Machine-learning estimates, not calculations

With surrogate r²SCAN+rVV10, we obtain for a film of NbC(100) on Pb(110) an interfacial work of separation of 0.96 J m-2. Calculations on a film of MgAg(100) on CoGa(110) with surrogate r²SCAN+rVV10 yield an interfacial work of separation of 2.17 J m-2. With surrogate r²SCAN+rVV10, we obtain for a film of Si(111) on BaSe(100) an interfacial work of separation of 0.88 J m-2. With surrogate r²SCAN+rVV10, we obtain for a film of CoSi<sub>2</sub>(110) on ZrGe<sub>2</sub>(010) an interfacial work of separation of 3.09 J m-2. With surrogate r²SCAN+rVV10, we obtain for a film of TiSi<sub>2</sub>(001) (Fddd) on ilmenite-type CaSnO<sub>3</sub>(01-12) (remark: this method failed a lab check: work of separation) an interfacial work of separation of 1.74 J m-2. With surrogate r²SCAN+rVV10, we obtain for Im-3m Mo(100) on P63/mmc Zn(10-10) an interfacial work of separation of 3.56 J m-2. With surrogate r²SCAN+rVV10, we obtain for a film of ScS(100) on Al(100) an interfacial work of separation of 1.15 J m-2. With surrogate r²SCAN+rVV10, we obtain for a film of Ti<sub>2</sub>InN(0001) on KCl(100) (remark: this method failed a lab check: work of separation) an interfacial work of separation of 0.38 J m-2. Calculations on a film of NiSi<sub>2</sub>(111) on rhombohedral Ga<sub>2</sub>O<sub>3</sub>(0001) with surrogate r²SCAN+rVV10 (remark: this method failed a lab check: work of separation) yield an interfacial work of separation of 1.24 J m-2. With surrogate r²SCAN+rVV10, we obtain for a film of GaSb(110) on CuCrO<sub>2</sub>(1-102) an interfacial work of separation of 0.9 J m-2. With surrogate r²SCAN+rVV10, we obtain for a film of LaMg<sub>3</sub>(110) on Mo<sub>2</sub>B(101) an interfacial work of separation of 2.92 J m-2. With surrogate r²SCAN+rVV10, we obtain for P6/mmm ThNi2(10-10) on Pm-3m LaCd(110) an interfacial work of separation of 2.9 J m-2.